Machine-learning estimates, not calculations

Within ML-r2SCAN+rVV10, the hexagonal WB2(0001)/cubic antiperovskite Sr3BiN(100) interface (remark: this method failed a lab check: work of separation) is found to have a work of separation of 1.9 J/m².
the cubic Laves phase LuIr2(111)/cubic YMg(110) interface was studied in ML-r2SCAN+rVV10, where its work of separation equals 4 J/m².
the tetragonal ScPO4(100)/orthorhombic CaBr2(010) interface was studied in ML-r2SCAN+rVV10, where its work of separation equals 0.5 J/m².
Within ML-r2SCAN+rVV10, the cubic GaN(100)/rhombohedral Ca2PI(10-14) interface is found to have a work of separation of 2.1 J/m².
Within ML-r2SCAN+rVV10, the CsCl-type PrMg(110)/monoclinic SrNb2O6(010) interface (remark: this method failed a lab check: work of separation) is found to have a work of separation of 1.7 J/m².
Within ML-r2SCAN+rVV10, FeB-structured HfSi(111) covered by CoAl(110) (remark: this method has passed no lab check, and failed one on pairs that react) is found to have a work of separation of 3.2 J/m².
Within ML-r2SCAN+rVV10, C2/c SrAl4O7(100) on P42/mnm TiO2(101) is found to have a work of separation of 1.1 J/m².
Within ML-r2SCAN+rVV10, the inverse perovskite Ti3AlN(110)/cubic GeTe(100) interface (remark: this method failed a lab check: work of separation) is found to have a work of separation of 3.7 J/m².
the orthorhombic Pd2B(010)/tetragonal CuMnAs(100) interface was studied in ML-r2SCAN+rVV10, where its work of separation equals 2.3 J/m².
F-43m AlSb(100) on R3m RbIO3(11-20) was studied in ML-r2SCAN+rVV10, where its work of separation equals 1.1 J/m².
the bcc Cs(110)/SiC(110) (F-43m) interface was studied in ML-r2SCAN+rVV10 (remark: this method failed a lab check: work of separation), where its work of separation equals 1 J/m².
Within ML-r2SCAN+rVV10, the body-centered cubic V(100)/L12 ThRh3(110) interface is found to have a work of separation of 5.7 J/m².
the emplectite BiCuS2(001)/tetragonal Ba2ZrO4(001) interface was studied in ML-r2SCAN+rVV10, where its work of separation equals 0.6 J/m².
Within ML-r2SCAN+rVV10, the tetragonal MoO2(100)/cubic LiBr(100) interface (remark: this method failed a lab check: work of separation) is found to have a work of separation of 0.2 J/m².
Within ML-r2SCAN+rVV10, the cubic ZnTe(110)/half-Heusler NbFeSb(110) interface is found to have a work of separation of 2 J/m².
Fm-3m NdSe(100) on P-3m1 BaMg2Sb2(0001) was studied in ML-r2SCAN+rVV10 (remark: this method failed a lab check: work of separation), where its work of separation equals 0.8 J/m².
Within ML-r2SCAN+rVV10, I4/mmm La2BiO2(103) on I4/mmm MoSi2(001) is found to have a work of separation of 1.5 J/m².
the monoclinic NbSb2(10-1)/tetragonal AlInP2(100) [zincblende (110)] interface was studied in ML-r2SCAN+rVV10 (remark: this method failed a lab check: work of separation), where its work of separation equals 0.9 J/m².
the tetragonal GeO2(100)/trigonal Mg3Sb2(10-11) interface was studied in ML-r2SCAN+rVV10, where its work of separation equals 0.9 J/m².
the β-Co(100)/cubic GaP(110) interface was studied in ML-r2SCAN+rVV10 (remark: this method failed a lab check: work of separation), where its work of separation equals 2.8 J/m².
Pnma TiSi(001) on Fm-3m Pd(111) was studied in ML-r2SCAN+rVV10, where its work of separation equals 4.2 J/m².
Zr-terminated 211 MAX-structured Zr2SnC(0001) covered by Pb(001) was studied in ML-r2SCAN+rVV10 (remark: this method has passed no lab check, and failed one on pairs that react), where its work of separation equals 2.5 J/m².
Within ML-r2SCAN+rVV10, Ti-terminated orthorhombic perovskite-structured CaTiO3(010) covered by Rh(001) (remark: this method failed a lab check: a work of adhesion's change between two substrates) is found to have a work of separation of 1.9 J/m².
CuZn(110) on OsB2(110) (ruthenium diboride structure) was studied in ML-r2SCAN+rVV10 (remark: this method has passed no lab check, and failed one on pairs that react), where its work of separation equals 3 J/m².